* monolayer arsenene on Ag(111): ML-r2SCAN+rVV10 work of adhesion W_adh for rigid separation 0.83 J/m^2
* monolayer PtS₂ on an As(0001) electrode: ML-r2SCAN+rVV10 work of adhesion W_adh for rigid separation 0.28 J/m^2
* monolayer WSe2 on TiN(100): ML-r2SCAN+rVV10 work of adhesion W_adh for rigid separation 0.64 J/m^2
* monolayer GaTe on an Ag(100) electrode: ML-r2SCAN+rVV10 work of adhesion W_adh for rigid separation 0.63 J/m^2
* monolayer PtSe₂ on a Zn(101̄0) electrode: ML-r2SCAN+rVV10 work of adhesion W_adh for rigid separation 0.50 J/m^2
* monolayer SnS on a Ru(0001) electrode: ML-r2SCAN+rVV10 work of adhesion W_adh for rigid separation 2.34 J/m^2
* monolayer WSSe (S side down) on a V(110) electrode: ML-r2SCAN+rVV10 work of adhesion W_adh for rigid separation 1.90 J/m^2
* monolayer SnSe on a Pd(100) electrode: ML-r2SCAN+rVV10 work of adhesion W_adh for rigid separation 2.52 J/m^2
* monolayer MoTe₂ on an Al(100) electrode: ML-r2SCAN+rVV10 work of adhesion W_adh for rigid separation 0.41 J/m^2
* monolayer phosphorene on a Ga(010) electrode: ML-r2SCAN+rVV10 work of adhesion W_adh for rigid separation 1.14 J/m^2
* monolayer SnS₂ on a Ni(100) electrode: ML-r2SCAN+rVV10 work of adhesion W_adh for rigid separation 5.74 J/m^2
* monolayer ZrNCl on a TiC(100) electrode: ML-r2SCAN+rVV10 work of adhesion W_adh for rigid separation 0.37 J/m^2
* monolayer MoSi₂N₄ on a Ga(010) electrode: ML-r2SCAN+rVV10 work of adhesion W_adh for rigid separation 0.25 J/m^2
* monolayer SnSe on an As(0001) electrode: ML-r2SCAN+rVV10 work of adhesion W_adh for rigid separation 0.37 J/m^2
* monolayer HfS2 on RhTe2: ML-r2SCAN+rVV10 work of adhesion W_adh for rigid separation 0.26 J/m^2
* monolayer SnSe on a HfTe₂ electrode: ML-r2SCAN+rVV10 work of adhesion W_adh for rigid separation 0.33 J/m^2
* monolayer MoSe2 on Cd(0001): ML-r2SCAN+rVV10 work of adhesion W_adh for rigid separation 0.47 J/m^2
* monolayer SnS₂ on a Td-MoTe₂ electrode: ML-r2SCAN+rVV10 work of adhesion W_adh for rigid separation 0.24 J/m^2
* monolayer ZrS3 on IrO2(110): ML-r2SCAN+rVV10 work of adhesion W_adh for rigid separation 0.80 J/m^2
* monolayer WSe₂ on a Sc(0001) electrode: ML-r2SCAN+rVV10 work of adhesion W_adh for rigid separation 1.82 J/m^2
* monolayer PdS₂ on a Cu(100) electrode: ML-r2SCAN+rVV10 work of adhesion W_adh for rigid separation 1.33 J/m^2
* monolayer InSe on a Hf(101̄0) electrode: ML-r2SCAN+rVV10 work of adhesion W_adh for rigid separation 5.03 J/m^2
* monolayer TiS₃ on a Nb₂CS₂ electrode: ML-r2SCAN+rVV10 work of adhesion W_adh for rigid separation 0.31 J/m^2
* monolayer PbI₂ on a Pt₃Sn(111) electrode: ML-r2SCAN+rVV10 work of adhesion W_adh for rigid separation 0.34 J/m^2